Within ML-r2SCAN meta-GGA, Ba3 Br3 Cs1 H3 O6 (P2$_1$3) is found to have an average phonon wavenumber of 472 cm⁻¹.
O10 Sc2 Si3 Sr1 (P2$_1$/m) was studied in ML-r2SCAN meta-GGA, where its average phonon wavenumber equals 464 cm⁻¹.
Ba6 Fe2 Mn3 O14 S3 (R$\bar{3}$m) was studied in ML-r2SCAN+U, where its average phonon wavenumber equals 290 cm⁻¹.
F8 Mg3 Pb1 (R3) was studied in ML-r2SCAN meta-GGA, where its average phonon wavenumber equals 280 cm⁻¹.